Predictions of a model fitted to DFT for materials that may not exist.

Crystal	Theory	Unrelaxed interfacial cleavage energy [J m⁻²]
Td-WTe₂ contact to single-layer PdSe₂	ML-r2SCAN+rVV10	0.3
VN (100) contact to single-layer GaSe	ML-r2SCAN+rVV10	0.4
monolayer GeS on ZrSiS	ML-r2SCAN+rVV10	0.3
Pd (100) contact to single-layer GeSe	ML-r2SCAN+rVV10	2.9
Os (101̄0) contact to single-layer SnSe	ML-r2SCAN+rVV10	3.3
monolayer MoSSe (Se side down) on PdTe2	ML-r2SCAN+rVV10	0.3
monolayer PbI2 on HfSiS	ML-r2SCAN+rVV10	0.2
ZrC (100) contact to single-layer GaS	ML-r2SCAN+rVV10	0.5
TaS₂ contact to single-layer MoSi₂N₄	ML-r2SCAN+rVV10	0.3
monolayer arsenene on Ag(100)	ML-r2SCAN+rVV10	0.8
monolayer arsenene on Ti(11-20)	ML-r2SCAN+rVV10	6.2
PtTe contact to single-layer BiOI	ML-r2SCAN+rVV10	0.2
monolayer MoTe2 on Ta(111)	ML-r2SCAN+rVV10	1.6
HfSiS contact to single-layer MoSSe (S side down)	ML-r2SCAN+rVV10	0.3
Ru (101̄0) contact to single-layer PtTe₂	ML-r2SCAN+rVV10	2.3
Mo (110) contact to single-layer MoSi₂N₄	ML-r2SCAN+rVV10	0.9